| compound | method | remark | Schottky barrier height for electrons [eV] |
|---|---|---|---|
| TmIn3(111) (Pm-3m)/ZnS(111)A (F-43m) interface, coincidence cell 2 | ML-r2SCAN+rVV10 with HSE06 band edges | this method failed a lab check; 4f levels left out | 1.4 |
| Cu3Sn(100) (Pmmn)/TiO2(10-10) (P3121) interface | ML-r2SCAN+rVV10 with HSE06 band edges | this method failed a lab check | 1.6 |
| ScB2(11-20) (P6/mmm)/Si2N2O(110) (Cmc21) interface | ML-r2SCAN+rVV10 with HSE06 band edges | this method failed a lab check | 3.2 |
| TiN(100) (Fm-3m)/Na2S(111) (Fm-3m) interface | ML-r2SCAN+rVV10 with HSE06 band edges | this method failed a lab check | 0.7 |
| YSi2(10-10) (P6/mmm)/KInTe2(100) (I4/mcm) interface | ML-r2SCAN+rVV10 with HSE06 band edges | this method failed a lab check | 0.3 |
| La(0001) (P63/mmc)/Mg3Nb6O11(11-20) (P-3m1) interface | ML-r2SCAN+rVV10 with HSE06 band edges | this method failed a lab check | 0.5 |
| R-3m Bi4Se3(0001) on Fm-3m KH(100), fit 2 | ML-r2SCAN+rVV10 with HSE06 band edges | this method failed a lab check | 3.8 |
| TaSe3(10-1) (P21/m)/Al2O3(01-12) (R-3c) interface | ML-r2SCAN+rVV10 with HSE06 band edges | this method failed a lab check | 5.2 |